Surrogate-model predictions for materials that may not exist:

AcBi3O6 (actinium bismuth oxide) [P1] / ML-r2SCAN+rVV10 / mean atomic volume 18.1 Å³ per atom
Au6GaSb2 [C2/m] / ML-r2SCAN meta-GGA / cohesive energy 3.15 eV/atom
Fe5CuWO10 (iron copper tungsten oxide) [R3m], temperature: 300 K / ML-r2SCAN+U / phonon thermal conductivity for a grain size of 100 nm 3.01 W/m·K
Ca3La2ScZnPd2 [Pnnm] / ML-r2SCAN meta-GGA / constant-volume specific heat (Cv, 298 K) 0.305 J/(g K)